Estimates for ideal, clean interfaces

We ran ML-predicted r2SCAN+rVV10 on Pm (0001) deposited on Ag (110) and found that its work of separation is 2.3 J/m².